Surrogate-model predictions

Compound, Method, Remark, Work of separation [J/m²]
CrI3 (0001)/Al5C3N (0001) junction, ML-estimated r²SCAN+rVV10, -, 0.43
BaAg5 (11-21)/HoTl (100) junction, ML-estimated r²SCAN+rVV10, -, 2.17
Cu3TaTe4 (110)/BaSnO3 (110) junction, ML-estimated r²SCAN+rVV10, -, 0.86
P6/mmm LaGa2(10-11) on Fddd TiGe2(111), ML-estimated r²SCAN+rVV10, -, 1.85
Pm-3m ScRh3(111) on Fm-3m Pd(110), ML-estimated r²SCAN+rVV10, -, 3.71
ZrC (100)/Hf (10-11) junction, ML-estimated r²SCAN+rVV10, -, 3.31
P213 CoSi(100) on R-3 BaSnF6(11-20), ML-estimated r²SCAN+rVV10, this method failed a lab check: work of separation, 0.37
Fm-3m Ag(100) on Pm-3m CsBr(100), ML-estimated r²SCAN+rVV10, this method failed a lab check: work of separation, 0.38
P6/mmm LaZn5(0001) on Pa-3 RuTe2(111), ML-estimated r²SCAN+rVV10, this method failed a lab check: work of separation, 1.96
MgSc2S4 (100)/ZnTiO3 (10-14) junction, ML-estimated r²SCAN+rVV10, -, 1.34
V (110) on SrO-terminated SrTiO3 (001), ML-estimated r²SCAN+rVV10, this method failed a lab check: a work of adhesion's change between two substrates, 1.44
Fm-3m NaH(100) on Pm-3m K3OI(100), ML-estimated r²SCAN+rVV10, -, 0.39